These calculated values have been blurred a little, so none is exact

approximate DFT-HSE06 predicts that a N–Lu defect pair (NO–LuHf) in monoclinic HfO2 (remark: the host may rearrange around Lu_Hf–N_O(+1)) has an E_bind for (Lu_Hf-N_O)^• from Lu_Hf′ + N_O^•• (energy released on pairing) of 0.89 eV.
approximate DFT-HSE06 predicts that a Ti–La defect pair (TiHf–LaZr) in monoclinic ordered Hf0.5Zr0.5O2 (space group Pc) (ordered mixed crystal) (remark: the host may rearrange around La_Zr–Ti_Hf(+1)) has a (+1/0) donor level above the valence band of 1.31 eV.
approximate DFT-r2SCAN gives Ta-vacancy-assisted migration of Ta-site Pd in bcc Ta a 3D migration barrier of 1.51 eV.
approximate DFT-r2SCAN gives migration of the Al interstitial in rutile O2Sn (triply positive) a [0 0 1] migration barrier of 0.11 eV.
approximate DFT-r2SCAN predicts that Ag migration by the interstitial mechanism in Si (space group Fd-3m) (diamond-cubic, charge +1) has a 3D migration barrier of 0.05 eV.
approximate DFT-HSE06 gives migration of the Br interstitial in orthorhombic F3Y (singly positive) a [0 1 0] migration barrier of 1.48 eV.
approximate DFT-HSE06 gives Sn on Si's site next to interstitial Li in alpha-quartz SiO2 (space group P3221) an E_bind for (Sn_Si-Li_i)^• from Sn_Si^× + Li_i^• (energy released on pairing) of -0.35 eV.
approximate DFT-HSE06 predicts that a Sn–N defect pair (SnIn–NO) in bixbyite In2O3 (space group Ia-3) has an E_bind for (N_O-Sn_In)^× from N_O′ + Sn_In^• (energy released on pairing) of 0.79 eV.